compound & symmetry & theory & result \\
\hline
K$_2$TiSiO$_5$ & P4/nmm & ML-DFT (r2SCAN) & hole effective mass 2.49 m₀ \\
La$_2$MgMoO$_6$ & P$\bar{1}$ & ML-DFT (r2SCAN) & hole effective mass 10.6 m₀ \\
Rb3AcBi2Te6 & C2/m & ML-r²SCAN+rVV10 & hole effective mass 1.47 m₀ \\
MgSiAsP & I2$_1$2$_1$2$_1$ & ML-r²SCAN+rVV10, without spin-orbit coupling, averaged at 300 K, over all directions & mean hole effective mass m$_h$* 0.51 m₀ \\
C$_5$H$_4$CdN$_3$O & Pnma & ML-r²SCAN+rVV10 & hole effective mass 4.4 m₀ \\
HgCdS$_2$ & R$\bar{3}$m & ML-r²SCAN+rVV10 & hole effective mass 0.80 m₀ \\
Na$_2$KAg$_3$As$_2$ & R$\bar{3}$m & ML-r²SCAN+rVV10 & hole effective mass 0.42 m₀ \\
PuMg2V2Cl11 & Cm & ML-r²SCAN+U+rVV10 & hole effective mass 21.4 m₀ \\
Fr$_6$Na$_9$Ce$_5$F$_{35}$ & R$\bar{3}$m & ML-r²SCAN+rVV10 & hole effective mass 16.3 m₀ \\
Ni$_4$OF$_6$ & P6$_3$mc & ML-r²SCAN+U & hole effective mass 9.1 m₀ \\
ZnH$_{12}$C$_{16}$S$_{12}$N$_6$ & Pbcn & ML-DFT (r2SCAN) & hole effective mass 4.9 m₀ \\
Ba$_2$CdRuMn$_2$F$_{14}$ & C2/c & ML-r²SCAN+U & hole effective mass 20.7 m₀ \\